Machine-learning estimates, not calculations

surrogate DFT-HSE06 predicts that the complex formed by P replacing Ga and interstitial Be in gallium arsenide has a binding energy (positive if they attract) (P_Ga(0) + Be_i(+2) → P_Ga–Be_i(+2)) of 1.04 eV.

ML-predicted DFT-HSE06 predicts that the complex formed by Cl replacing S and interstitial Mn in 2H-tungsten disulfide (No. 194) has a binding energy (positive if they attract) (Fermi level at mid-gap) of -0.03 eV.

ML-DFT-HSE06 gives the complex formed by Nb replacing Ga and interstitial Cr in beta-gallium oxide (No. 12) a binding energy (positive if they attract) (Fermi level at the conduction band's bottom) of 0.55 eV.

ML-DFT-HSE06 gives the complex formed by F replacing Si and interstitial N in 4H-silicon carbide a binding energy (positive if they attract) (F_Si(+1) + N_i(0) → F_Si–N_i(+1)) of 3.32 eV.